Learned estimates of DFT results for real and hypothetical materials

We ran ML-r²SCAN+U on MoTlO3 [No. 62] and found that its net magnetic moment is 0.00 μB/atom.

When In2NaRb4SbTe4S4 [No. 111] is calculated with ML-r²SCAN+rVV10, the net magnetic moment is 0.00 μB/atom.

We ran ML-r²SCAN+U on Sr3Sb2O6 [No. 166] and found that its net magnetic moment is 0.00 μB/atom.

When CsRb3Ba8O10 [P-1] is calculated with ML-r²SCAN+rVV10, the net magnetic moment is 0.00 μB/atom.